At the ML-r²SCAN level, Zn in dilute solid solution in Zr (P6₃/mmc, No. 194) shows a heat of solution with respect to the pure elemental solute of -0.14 eV.